Au(111) in contact with Ca-terminated CaSnO3(010) (orthorhombic perovskite structure) was studied in ML-r2SCAN+rVV10 (remark: this method failed a lab check), where its separation work equals 0.81 J/m^2.

Within ML-r2SCAN+rVV10, CuZn(110) in contact with Sr-terminated SrVO3(001) (cubic perovskite structure) (remark: this method failed a lab check) is found to have a separation work of 0.97 J/m^2.

Within ML-r2SCAN+rVV10, Pb(111) on Mo-ended Mo3Si(110) (A15 structure) (remark: this method failed a lab check) is found to have a separation work of 2.41 J/m^2.

Within ML-r2SCAN+rVV10, Rh(111) in contact with ZrSiO4(101) (zircon structure) (remark: this method failed a lab check) is found to have a separation work of 1.37 J/m^2.

Within ML-r2SCAN+rVV10, Os(0001) in contact with LiGaO2(100) (β-NaFeO2 structure) (remark: this method failed a lab check) is found to have a separation work of 2.23 J/m^2.

Within ML-r2SCAN+rVV10, Au(111) in contact with Ti5Si3(10−10) (Mn5Si3 structure) (remark: this method failed a lab check) is found to have a separation work of 3.17 J/m^2.

Within ML-r2SCAN+rVV10, Cu3Au(111) in contact with Ca-terminated CaZrO3(010) (orthorhombic perovskite structure) (remark: this method failed a lab check) is found to have a separation work of 1.02 J/m^2.

Ir(001) in contact with BaO(110) (rock salt structure) was studied in ML-r2SCAN+rVV10 (remark: this method failed a lab check), where its separation work equals 1.81 J/m^2.

K(110) in contact with BaO-terminated BaZrO3(001) (cubic perovskite structure) was studied in ML-r2SCAN+rVV10 (remark: this method failed a lab check), where its separation work equals 0.30 J/m^2.

Pb(001) on Mg2SiO4(100) (olivine structure) was studied in ML-r2SCAN+rVV10 (remark: this method failed a lab check), where its separation work equals 0.50 J/m^2.

TiN(001) in contact with Nb2O5(100) (B-type pentoxide structure) was studied in ML-r2SCAN+rVV10 (remark: this method failed a lab check), where its separation work equals 1.39 J/m^2.

Within ML-r2SCAN+rVV10, Nb(110) in contact with TaSi2(10−11) (C40 structure) (remark: this method failed a lab check) is found to have a separation work of 4.13 J/m^2.

Pd(111) in contact with B-terminated ZrB2(0001) (aluminium diboride structure) was studied in ML-r2SCAN+rVV10 (remark: this method failed a lab check), where its separation work equals 4.74 J/m^2.

Zn(0001) on NaTaO3(010) (orthorhombic perovskite structure) was studied in ML-r2SCAN+rVV10 (remark: this method failed a lab check), where its separation work equals 0.52 J/m^2.

Within ML-r2SCAN+rVV10, Cu(111) in contact with LaGaO3(010) (orthorhombic perovskite structure) (remark: this method failed a lab check) is found to have a separation work of 1.93 J/m^2.

Within ML-r2SCAN+rVV10, Sb(0001) in contact with MoO2(100) (tugarinovite structure) (remark: this method failed a lab check) is found to have a separation work of 0.50 J/m^2.

Pd(111) in contact with TiC(110) (rock salt structure) was studied in ML-r2SCAN+rVV10 (remark: this method failed a lab check), where its separation work equals 4.56 J/m^2.

Within ML-r2SCAN+rVV10, Tl(0001) on Sr-ended SrHfO3(101) (orthorhombic perovskite structure) (remark: this method failed a lab check) is found to have a separation work of 0.60 J/m^2.

Within ML-r2SCAN+rVV10, Os(0001) in contact with Pd2Si(0001) (Fe2P structure) (remark: this method failed a lab check) is found to have a separation work of 3.67 J/m^2.

Within ML-r2SCAN+rVV10, Au(111) on LaOBr(001) (matlockite structure) (remark: this method failed a lab check) is found to have a separation work of 0.36 J/m^2.

Within ML-r2SCAN+rVV10, Rh(001) in contact with HfC(001) (rock salt structure) (remark: this method failed a lab check) is found to have a separation work of 3.80 J/m^2.

Within ML-r2SCAN+rVV10, Pd(111) on Ni2Si(210) (Co2Si structure) (remark: this method failed a lab check) is found to have a separation work of 3.98 J/m^2.

Within ML-r2SCAN+rVV10, Sb(0001) in contact with Si2N2O(010) (sinoite structure) (remark: this method failed a lab check) is found to have a separation work of 0.46 J/m^2.

Cu(001) in contact with BaF2(110) (fluorite structure) was studied in ML-r2SCAN+rVV10 (remark: this method failed a lab check), where its separation work equals 0.42 J/m^2.